Surrogate-model predictions for materials that may not exist.

| Crystal | Space group | Theory | Shear modulus [GPa] |
|---|---|---|---|
| AgTiS₂ | P3̄m1, #164 | ML-r2SCAN meta-GGA | 24.9 |
| Hf₃Sc₃N₅ | I4/mmm, #139 | ML-DFT (PBEsol) | 147 |
| AuZr₂SeS₃ | R3̄m, #166 | ML-r²SCAN+rVV10 | 19.8 |
| WTeSe₄ | Cm, #8 | ML-r²SCAN+rVV10 | 18.2 |
| Ba₅InSi₂ | I4/mcm, #140 | ML-r2SCAN meta-GGA | 12.6 |
| SrNiPuO₆ | C2/c, #15 | ML-r²SCAN+U | 39.8 |
| Bi3Te2BO12 | P-6m2 | ML-r2SCAN meta-GGA | 55 |
| PtAu₂Zn | P4/mmm, #123 | ML-r2SCAN meta-GGA | 50 |
| LaAlCoC | Fmm2, #42 | ML-r2SCAN meta-GGA | 48.2 |
| PdAu₅ | Cmmm, #65 | ML-r2SCAN meta-GGA | 25.5 |
| MgAlZn2Sb2As | P-4m2 | ML-r²SCAN+rVV10 | 29.6 |
| La₄ScAg₅ | P4/mmm, #123 | ML-r2SCAN meta-GGA | 19.0 |
| Y2PI2 | P-3m1 | ML-r²SCAN+rVV10 | 18.8 |
| Ta₇Ti₄C₂N₇ | R3m, #160 | ML-r2SCAN meta-GGA | 190 |
| MnCoSi₂ | P2₁, #4 | ML-r2SCAN meta-GGA | 124 |
| La₂₈C₃Se₁₅O₉ | C2, #5 | ML-r²SCAN+rVV10 | 43.7 |
| BCr8Mo7F48 | R-3 | ML-r²SCAN+U | 31.0 |
| AgTa₇S₁₄ | P6₃/m, #176 | ML-r2SCAN meta-GGA | 25.0 |
| YHf5 | P-62m | ML-r2SCAN meta-GGA | 56 |
| FeCo5Ga2 | R-3m | ML-r2SCAN meta-GGA | 96 |
| CsScMoO4 | I-4 | ML-r²SCAN+U | 15.4 |
| MgZn2As2 | P42/mnm | ML-r²SCAN+rVV10 | 30.6 |
| Th₃Mg₆Ti₆In₂Ir₃ | Cmcm, #63 | ML-r2SCAN meta-GGA | 41.6 |
| Ta₃V₂Mo | Cmmm, #65 | ML-r2SCAN meta-GGA | 74 |